Rough figures, taken from calculations and perturbed at random

Within approximate HSE06, tellurium substituting for antimony beside tellurium on the antimony site in zinc-blende GaSb in F-43m is found to have a binding energy for all-neutral constituents of 0.19 eV.

The first-neighbour pair formed by Nb at a site normally held by Hf and substitutional Sn on the Hf site in monoclinic HfO2 was studied in approximate HSE06, where its location of ε(0/-2) above the valence band edge equals 4.24 eV.

S substituting for Si with one S atom in place of a host Si atom as its nearest neighbour in diamond cubic Si was studied in approximate HSE06, where its +2/+1 transition level relative to the CBM (downward) equals 0.01 eV.

Sr on the Hf site beside La in place of one Zr atom in Hf0.5Zr0.5O2 in hafnia's polar orthorhombic form, with Hf and Zr in alternate (001) planes was studied in approximate HSE06, where its pair binding energy for a Fermi level at mid-gap equals -0.18 eV.

Within approximate HSE06, Ga on Ge's site next to a vacancy of Ge in Ge-I is found to have a binding energy of the -1 complex of 0.65 eV.

In substituting for Zr in monoclinic ZrO2 was studied in approximate HSE06 (remark: the host may rearrange around In_Zr(+1)), where its +1/0 thermodynamic level (from VBM) equals 0.05 eV.

Within approximate HSE06, a vacant C site as a nearest neighbour of the B-on-C substitution in 3C-SiC is found to have a binding energy of the complex formed via B_C(-1) + v_C(+1) → B_C–v_C(0) of 1.09 eV.

One Nb atom in place of a host Ti atom adjacent to Sc substituting for Ti in tetragonal SrTiO3 was studied in approximate HSE06 (remark: sensitive to the host's soft mode; the perfect host can distort, which the reference lacks), where its binding energy (positive if they attract) (Nb_Ti(+1) + Sc_Ti(-1) → Nb_Ti–Sc_Ti(0)) equals 0.28 eV.

Within approximate HSE06, the Ga_As-Se_As complex in zinc-blende GaAs is found to have a binding energy (positive if they attract) (Fermi level at mid-gap) of 1 eV.

Within approximate HSE06, a complex of substitutional B on the Al sublattice and Si substituting for Al in wurtzite AlN is found to have a binding energy for B_Al(+1) + Si_Al(+1) → B_Al–Si_Al(+2) of -0.37 eV.

Within approximate HSE06, C substituting for S directly beside one Ta atom in place of a host Mo atom in bulk 2H-MoS2 is found to have a binding energy of the -2 complex of -0.51 eV.

A complex of Hf occupying one Y site and an empty O lattice site at nearest-neighbour separation in bixbyite Y2O3 was studied in approximate HSE06 (remark: at or just beyond a band edge in HSE06), where its transition level above valence band (-2/-3) equals 6.68 eV.

Within approximate HSE06, a vacancy of Ca next to interstitial H in CaF2 in Fm-3m is found to have a (0/-1) level measured from the valence band maximum of 1.38 eV.

Within approximate HSE06, Ca on Ga's site next to Mn on Ga's site in wurtzite GaN is found to have a -1/-2 level relative to the VBM of 2.87 eV.

F on O's site next to Li on Zn's site in wurtzite ZnO was studied in approximate HSE06 (remark: Li_Zn probably holds its hole too weakly here), where its binding energy of the pair in charge state 0 equals 0.63 eV.

Ca migration by the interstitial mechanism in GeO2 in P3121 (α-quartz, charge +2) was studied in approximate r2SCAN, where its migration energy (along [0 0 1]) equals 0.03 eV.